Estimates, from a fitted model

ML-estimated formation enthalpy [eV per atom]
Mg$_2$C (dimagnesium carbide) | -0.06
rubidium zirconium chloride (Rb$_3$Zr$_2$Cl$_{11}$) | -2.3
orthorhombic GaH$_3$ (gallane) (Pnnm) | 0.17
ZnGeSe$_3$ | -0.55
ZnWH$_{14}$O$_{11}$ | -1.2
lanthanum iridium oxide (La$_2$Ir$_2$O$_7$) | -2.3
CrS$_5$Pb$_2$ | -0.52
zirconium sulfide (Zr$_3$S) | -1.0
InBr$_3$O$_9$ | -0.30
rhombohedral AlBr$_3$H$_{12}$S$_6$ (R$\bar{3}$c) | -0.45
K$_6$Si$_3$CNCl$_{19}$ | -1.6
intermetallic NiPb$_2$ | -0.02
praseodymium cobalt oxide (Pr$_2$CoO$_4$) | -3.0
strontium yttrium fluoride (SrY$_2$F$_8$) | -4.4
cubic intermetallic RbNi (Pm$\bar{3}$m) | 0.20
sodium platinum oxide (Na$_2$Pt$_3$O$_4$) | -0.9